Output of a DFT surrogate:

ML-r²SCAN gives ordered MgTe0.2Se0.6S0.2 (space group P2) a shear elastic modulus of 17.7 GPa. ML-r²SCAN predicts that TiNiSn (space group P-62m) has a shear elastic modulus of 60 GPa.